formula, symmetry, case, functional, remark, result
Cr2USe6, C2/m, (100) surface, ML-r²SCAN+rVV10, -, work function φ 5.81 eV
amorphous Sb8Si8S84, -, -, ML-hybrid DFT (HSE06), a learned potential made the glass, predicted band gap (tail states excluded) 2.77 eV